Surrogate-model predictions

At the ML-r²SCAN+rVV10 level, SrAl₄O₇(100) with a PtTe₂(0001) overlayer (remark: this method failed a lab check: work of separation) shows an ideal work of separation of 0.4 J/m^2.
At the ML-r²SCAN+rVV10 level, P-3m1 Ba5Ta4O15(0001) on P63/mmc WSe2(0001) shows an ideal work of separation of 0.4 J/m^2.
According to ML-r²SCAN+rVV10, MgV₂O₆(001) with a ZrW₂(111) overlayer (remark: this method failed a lab check: work of separation) has an ideal work of separation of 3.5 J/m^2.
At the ML-r²SCAN+rVV10 level, P63/mmc Zr3Al3C5(0001) on Fm-3m LaTe(100) shows an ideal work of separation of 1.5 J/m^2.
At the ML-r²SCAN+rVV10 level, ScAs(100) with a PtCoO₂(0001) overlayer shows an ideal work of separation of 4.1 J/m^2.
At the ML-r²SCAN+rVV10 level, Nb₃Te(111) with an ErMg(100) overlayer shows an ideal work of separation of 2.9 J/m^2.
At the ML-r²SCAN+rVV10 level, CdCl₂(0001) with a WSe₂(0001) overlayer shows an ideal work of separation of 0.2 J/m^2.
According to ML-r²SCAN+rVV10, Zr₂Se(010) with a CoSi₂(111) overlayer has an ideal work of separation of 3.4 J/m^2.
At the ML-r²SCAN+rVV10 level, Cu₃VSe₄(110) with a SrHg(110) overlayer (remark: this method failed a lab check: work of separation) shows an ideal work of separation of 1.5 J/m^2.
According to ML-r²SCAN+rVV10, SrSnO₃(010) with a PtAs₂(100) overlayer has an ideal work of separation of 1.5 J/m^2.
According to ML-r²SCAN+rVV10, NiSb₂(010) with a LaMg₂(111) overlayer has an ideal work of separation of 2.4 J/m^2.
At the ML-r²SCAN+rVV10 level, I41/amd ThCl4(001) on P4/nmm BiOBr(001) shows an ideal work of separation of 0.3 J/m^2.
According to ML-r²SCAN+rVV10, Pt₃Te₄(0001) with a BaAg₅(0001) overlayer has an ideal work of separation of 1.1 J/m^2.
At the ML-r²SCAN+rVV10 level, Pnma TiSi(110) on F-43m InP(110) (remark: this method failed a lab check: work of separation) shows an ideal work of separation of 1.5 J/m^2.
At the ML-r²SCAN+rVV10 level, WSi₂(001) with a TiAl(110) overlayer shows an ideal work of separation of 3.5 J/m^2.
According to ML-r²SCAN+rVV10, KHgF₃(110) with a TbAsO₄(100) overlayer has an ideal work of separation of 1.2 J/m^2.
At the ML-r²SCAN+rVV10 level, Cmcm HfGe2(010) on C2/c BiVO4(010) (remark: this method failed a lab check: work of separation) shows an ideal work of separation of 2.1 J/m^2.
At the ML-r²SCAN+rVV10 level, SrAgP(10-10) with a BaSiO₃(001) overlayer shows an ideal work of separation of 0.6 J/m^2.
At the ML-r²SCAN+rVV10 level, In(101)/Sn-terminated orthorhombic perovskite-type CaSnO₃(010) (remark: this method failed a lab check: a work of adhesion's change between two substrates) shows an ideal work of separation of 1.1 J/m^2.
At the ML-r²SCAN+rVV10 level, Ba₂Nb₅O₉(001) with a MgAu(100) overlayer shows an ideal work of separation of 1.4 J/m^2.
At the ML-r²SCAN+rVV10 level, MgB₂(10-11) with a LaRh(010) overlayer shows an ideal work of separation of 1.9 J/m^2.
According to ML-r²SCAN+rVV10, ZrSi₂(021) with a Pt(110) overlayer has an ideal work of separation of 4.8 J/m^2.
At the ML-r²SCAN+rVV10 level, BaPd(010) with a SrSn(111) overlayer shows an ideal work of separation of 0.8 J/m^2.
According to ML-r²SCAN+rVV10, Ti(0001)/TiAl-terminated antiperovskite-type Ti₃AlN(111) (remark: this method has passed no lab check, and failed one on pairs that react) has an ideal work of separation of 4.4 J/m^2.
According to ML-r²SCAN+rVV10, P6/mmm LaZn5(11-21) on R-3c TeO3(01-12) (remark: this method failed a lab check: work of separation) has an ideal work of separation of 4.4 J/m^2.
At the ML-r²SCAN+rVV10 level, InP(110) with a hexagonal Co(10-10) overlayer (remark: this method failed a lab check: work of separation) shows an ideal work of separation of 2.1 J/m^2.
At the ML-r²SCAN+rVV10 level, Zr(0001)/wolframite-type ZnWO₄(010) (remark: this method failed a lab check: a work of adhesion's change between two substrates) shows an ideal work of separation of 3 J/m^2.
At the ML-r²SCAN+rVV10 level, R32 Ni3S2(10-11) on I4/mmm HfH2(101) shows an ideal work of separation of 2 J/m^2.
At the ML-r²SCAN+rVV10 level, Ag(111) with a LaPd₃(111) overlayer shows an ideal work of separation of 2.4 J/m^2.
According to ML-r²SCAN+rVV10, Nb(100) with a V₃B₂(100) overlayer has an ideal work of separation of 5 J/m^2.
According to ML-r²SCAN+rVV10, ZrSiS(001) with a Ta₂B(001) overlayer has an ideal work of separation of 2.8 J/m^2.
According to ML-r²SCAN+rVV10, NbC(100) with a ThP(100) overlayer has an ideal work of separation of 1.4 J/m^2.